# ML estimates for real and hypothetical materials (not simulated directly)

| Compound | Space group | Case | Functional | Result |
|---|---|---|---|---|
| Tl4H2O7 | P2_1/c | at a temperature of 300 K | ML-r2SCAN meta-GGA | monoisotopic lattice thermal conductivity 2.6 W/m-K |
| NaGd(SO4)2·H2O | P3_221 | - | ML-r2SCAN meta-GGA | direction-averaged phonon thermal conductivity of the isotopically pure crystal at 300 K from the Boltzmann transport equation with r2SCAN 1.3 W/m-K |
| In2TeS2 | P1 | temperature: 300 | ML-r2SCAN+rVV10 | direction-averaged phonon thermal conductivity of the isotopically pure crystal at 300 K from the Boltzmann transport equation with r2SCAN 2.2 W/m-K |
| MgCu3PSe2O4 | C2 | at 300 K | ML-r2SCAN+rVV10 | monoisotopic lattice thermal conductivity 1.1 W/m-K |
| KInMg4S6 | R-3m | temperature: 300 | ML-r2SCAN meta-GGA | direction-averaged phonon thermal conductivity of the isotopically pure crystal at 300 K from the Boltzmann transport equation with r2SCAN 7 W/m-K |
| Cs2W(O2)4 | P2_1/c | at a temperature of 300 K | ML-r2SCAN meta-GGA | monoisotopic lattice thermal conductivity 0.6 W/m-K |
| SrGeCO5 | P3_1 | - | ML-r2SCAN meta-GGA | direction-averaged phonon thermal conductivity of the isotopically pure crystal at 300 K from the Boltzmann transport equation with r2SCAN 1.8 W/m-K |
| CaFeScO4 | P-1 | at a temperature of 300 K | ML-r2SCAN+U | monoisotopic lattice thermal conductivity 7 W/m-K |
| Cs2LaGdZn2S6 | P-1 | at a temperature of 300 K | ML-r2SCAN+rVV10 | monoisotopic lattice thermal conductivity 1.2 W/m-K |
| Al3InP4 | P2/m | temperature: 300 | ML-r2SCAN+rVV10 | direction-averaged phonon thermal conductivity of the isotopically pure crystal at 300 K from the Boltzmann transport equation with r2SCAN 24 W/m-K |
| Ca4TeSe3 | Pmmm | at 300 K | ML-r2SCAN+rVV10 | monoisotopic lattice thermal conductivity 9 W/m-K |
| Ba2SiS4 | P2_1/c | - | ML-r2SCAN+rVV10 | direction-averaged phonon thermal conductivity of the isotopically pure crystal at 300 K from the Boltzmann transport equation with r2SCAN 0.8 W/m-K |